Estimates for ideal, clean interfaces

Pm-3m MgAg(100) on Cmcm LaRh(111) was studied in ML-r2SCAN+rVV10, where its W_sep equals 1.85 J/m².

Within ML-r2SCAN+rVV10, a film of Fm-3m Al(100) on Pnma TaVO₅(101) (remark: this method failed a lab check: work of separation) is found to have a W_sep of 1.09 J/m².

Within ML-r2SCAN+rVV10, Fm-3m Rh(100) on Fddd TiGe2(010) is found to have a W_sep of 4.38 J/m².

Within ML-r2SCAN+rVV10, a film of P4/nmm CuMnAs(001) on Fm-3m Al(111) is found to have a W_sep of 2.97 J/m².